# ML estimates for possibly hypothetical materials

BeZn4Se4S (R3m, #160) was studied in ML-DFT-HSE06, where its E_f equals -0.91 eV per atom. InTh3N4 (R-3m) was studied in ML-r2SCAN+rVV10, where its E_f equals -1.54 eV per atom. Within ML-DFT-r2SCAN, HfNiBe2 (P-62m) is found to have an E_f of -0.32 eV per atom. CeScPaTl2Te6 (Pmc2_1, #26) was studied in ML-r2SCAN+rVV10, where its E_f equals -1.10 eV per atom. Within ML-r2SCAN+D4, CuAl5Se8 (P-42m, #111) is found to have an E_f of -0.90 eV per atom. SnGeO3(TiO3) (R32, #155) was studied in ML-r2SCAN+U+rVV10, where its E_f equals -2.33 eV per atom. MnZrCl4 (P3m1, #156) was studied in ML-r2SCAN+U, where its E_f equals -1.80 eV per atom. La2MnPd3Sn4 (P-4m2, #115) was studied in ML-DFT-r2SCAN, where its E_f equals -0.78 eV per atom.